Values estimated by a neural network (not calculations)

Calculations on Y2Ag2US6 (C2/m) with ML-r²SCAN yield a vibrational free energy (298 K) of -31 meV/atom.
Calculations on trigonal MnCuIO6 (P-31c, trigonal) with ML-r²SCAN yield a vibrational free energy (298 K) of 45 meV/atom.
With ML-r2SCAN+U, we obtain for Al5O8 (C2/m) a vibrational free energy (298 K) of 75 meV/atom.
With ML-r²SCAN, we obtain for orthorhombic magnesium cobalt nitride (Mg2CoN2) (Cmme, orthorhombic) a vibrational free energy (298 K) of 45 meV/atom.